# Values estimated by a neural network for materials that may not exist

| crystal | space group | theory | cohesive energy [eV/atom] |
|---|---|---|---|
| TaAs3O7 | C2221 | ML-r2SCAN | 5.04 |
| monoclinic HfTi6Fe2 | C2/m, No. 12 | ML-r2SCAN | 4.94 |
| YNi4B | Pmmm | ML-r2SCAN | 5.24 |
| Zr16Pd7F | Pnna | ML-r2SCAN | 5.69 |